Estimates, from a fitted model

For each compound: ML-estimated electronic permittivity; ML-estimated energy gap [electron volts]; ML-estimated melting point T_m [kelvin]; ML-estimated formation enthalpy [eV per atom]; ML-estimated bulk modulus B [GPa]
MnAg2SnS4 | 6.2 1.87 1100 -0.51 52
thallium(III) chloride (Pnma) | 3.6 3.42 440 -0.81 13.2
CsMgF3 | 2.1 10.45 1100 -3.56 44.4
Tm2BaO4 (Pnma) | 3.8 5.18 2400 -3.70 124
B3Mo7O28Rb3Zn | 3.3 3.29 1100 -2.14 32.5
GaSe2I | 6.4 1.87 800 -0.52 21.1
aluminum monoselenide | 6.3 2.32 1400 -0.98 30.1